crystal & symmetry & system & theory & remark & result \\
\hline
C1 F2 Sc2 & #164 & Ni at the Sc position (Ni_Sc) & ML-r2SCAN+rVV10 with HSE06 band edges & further charges may be stable & (0/+) defect level above the top of the valence band 0.49 eV \\
TiO2-Al2O3-Bi2O3-Y2O3 glass (molar ratio 89.5:5.5:2.8:2.2) & - & - & ML-r2SCAN with HSE06's shift & a learned potential made the glass; this method failed a lab check & predicted optical band gap (Tauc) 3.97 eV \\
monolayer MoS2 on Ga(010) & - & - & ML-r2SCAN+rVV10 with HSE06 band edges & this method failed a lab check & φBn 0.53 eV \\
Ag2CaSeI2 & Cmc21 & (310) surface & ML-r2SCAN+rVV10 & - & ionization potential (IP) 5.84 eV \\
Y62In33Te5 glass & - & - & ML-r2SCAN with HSE06's shift & a learned potential made the glass; this method failed a lab check & predicted optical band gap (Tauc) 2.17 eV \\
Co1 Ge1 Y4 & #124 & - & ML-r²SCAN & - & formation energy from the elements -0.36 eV atom⁻¹ \\
SiO2-Ta2O5 glass (molar ratio 96.9:3.1) & - & - & ML-r2SCAN+rVV10 & a learned potential made the glass & volumetric mass density 2.52 g/cm3 \\
Al2O3-B2O3-SiO2 glass (molar ratio 65.7:24.8:9.5) & - & - & ML-r2SCAN+rVV10 & a learned potential made the glass & formation energy relative to the pure elements -3.02 eV atom⁻¹ \\
YCuS2(001) [Pnma]/TiS3(001) [P21/m] & - & - & ML-r2SCAN+rVV10 with HSE06 band edges & - & ΔEv (film relative to the substrate) -0.15 eV \\
Hg1 S9 Sc2 Si1 W6 & #59 & - & ML-r2SCAN+rVV10 & - & formation energy from the elements -0.93 eV atom⁻¹ \\
ZnSe/Zn0.6875Mg0.3125S0.4375Te0.5625 heterostructure, coherently strained to (001)-oriented InP & - & - & ML-HSE06 + spin-orbit coupling & this method failed a lab check & ΔEc (second layer relative to the first layer) 0.44 eV \\
NiZnGa4 & I4/mcm & - & ML-r²SCAN & - & formation energy from the elements -0.14 eV atom⁻¹ \\